Compound & Symmetry & Theory & Remark & Estimated bandgap [eV] \\
\hline
Cu2 S9 Sm3 Sn1 V1 & #202 & ML-HSE & 4f levels left out & 1.04 \\
CuS2Br & P21/c & ML-HSE & - & 1.80 \\
Fr1 Na1 Pa2 S6 & #225 & ML-HSE & - & 2.03 \\
B2 K3 La2 O12 Rb3 Tl2 & #2 & ML-HSE & - & 2.77 \\
Cl8 Pb1 Pu1 Tl2 & #10 & ML-HSE & - & 1.52 \\
Bi2 Ga1 Sn1 Te6 & #166 & ML-HSE & - & 0.00 \\
Br2 F1 N3 Sr6 & #25 & ML-HSE & - & 2.50 \\
Ag5 O15 P6 S3 & #2 & ML-evGW0 & - & 4.33 \\
B10H11CoNO8 & P21 & ML-HSE & - & 4.02 \\
TmAsS & Pnma & ML-HSE & 4f levels left out & 0.04 \\
Mg9Ga4Cu6Tc3O24 & Pnnm & ML-HSE & - & 2.00 \\
Na1 Nb1 O3 & #167 & ML-DD-r2SCANH with spin-orbit coupling & - & 4.13 \\
C36H42Cr & #5 & ML-HSE & - & 3.08 \\
Al1 Ca1 Cd1 K1 Te4 & #7 & ML-DD-r2SCANH with spin-orbit coupling & - & 3.08 \\
Co8Re7SiO28 & P1 & ML-HSE & - & 1.30 \\
PuH2S & Pmmn & ML-HSE & - & 1.24 \\
At2 Ca1 Cl14 K12 Sn1 & #14 & ML-HSE & - & 4.39 \\
Ge3 O24 Pt8 Sn1 & #166 & ML-HSE06 with spin-orbit coupling & - & 3.27 \\
Ga4 Se7 Sn1 & #164 & ML-HSE06 with spin-orbit coupling & - & 1.28 \\
Ra2UTiO6 & P1 & ML-HSE & - & 2.21 \\
CaTe2O7 & P212121 & ML-HSE & - & 3.40 \\
Mg3 Se1 Te2 & #199 & ML-HSE & - & 3.22 \\
NaCaAs & P4/nmm & ML-HSE & - & 1.86 \\
Ga1 O8 Sb1 Si1 Sn1 & #2 & ML-HSE & - & 3.66 \\
Ca5 Sb6 Sn2 & #55 & ML-HSE & - & 0.28 \\
Mg1 O10 Tl4 V2 & #1 & ML-HSE & - & 2.49 \\
Ga2 O5 Si1 & #1 & ML-DD-RSH-CAM with spin-orbit coupling & - & 7.40 \\
Mg2 Mo3 O8 & #160 & ML-HSE & - & 2.46 \\
Ag4 Nd1 Sc3 Te8 & #156 & ML-HSE & 4f levels left out & 1.22 \\
Bi2 F12 Mn1 & #1 & ML-HSE & - & 3.00 \\
In1 K1 S5 Sb2 & #143 & ML-HSE & - & 2.06 \\
Al3 Ga3 Na2 P8 Sn2 & #2 & ML-HSE & - & 1.42 \\